* Hf3NbIn2C2 (P3m1): ML-r²SCAN solar absorptance of an opaque sample 48.0 %